Estimated by a model fitted to DFT

Calculations on I4/mmm In(001) on Cmcm HfGe2(001) with ML-estimated r²SCAN+rVV10 yield an ideal work of separation of 1.4 J m⁻². With ML-estimated r²SCAN+rVV10, we obtain for Fd-3m NdMg2(111) on Pnma SnSe(100) (remark: this method failed a lab check: work of separation) an ideal work of separation of 1.6 J m⁻². Calculations on a film of cubic Nb3Al2C(100) on α-Al(110) with ML-estimated r²SCAN+rVV10 yield an ideal work of separation of 3.2 J m⁻². Calculations on a film of tetragonal Zr3Te(101) on orthorhombic cobalt digermanide (110) with ML-estimated r²SCAN+rVV10 yield an ideal work of separation of 3.3 J m⁻². With ML-estimated r²SCAN+rVV10, we obtain for Fm-3m ThO2(110) on R-3m KYS2(10-14) an ideal work of separation of 1.2 J m⁻². Calculations on titanium aluminide (101) on a Ta-ended tungsten carbide-type tantalum nitride (10−11) substrate with ML-estimated r²SCAN+rVV10 (remark: this method has passed no lab check, and failed one on pairs that react) yield an ideal work of separation of 3.9 J m⁻². Calculations on a film of cubic cobalt monosilicide (100) on cubic TmAu(100) with ML-estimated r²SCAN+rVV10 yield an ideal work of separation of 3.4 J m⁻². Calculations on a film of tetragonal manganese aluminum (001) on orthorhombic germanium monosulfide (100) with ML-estimated r²SCAN+rVV10 (remark: this method failed a lab check: work of separation) yield an ideal work of separation of 2 J m⁻². With ML-estimated r²SCAN+rVV10, we obtain for a film of hexagonal Ti2GaC(0001) on tetragonal titanium trialuminide (001) an ideal work of separation of 4.5 J m⁻². Calculations on a film of tetragonal Ba2Nb5O9(001) on cubic cesium auride (100) with ML-estimated r²SCAN+rVV10 (remark: this method failed a lab check: work of separation) yield an ideal work of separation of 0.7 J m⁻². With ML-estimated r²SCAN+rVV10, we obtain for nickel(111) on a lanthanum phosphate (010) substrate (remark: this method failed a lab check: a work of adhesion's change between two substrates) an ideal work of separation of 0.8 J m⁻². Calculations on a film of tetragonal NbPd3(001) on monoclinic zirconium trisulfide (001) with ML-estimated r²SCAN+rVV10 (remark: this method failed a lab check: work of separation) yield an ideal work of separation of 2.2 J m⁻².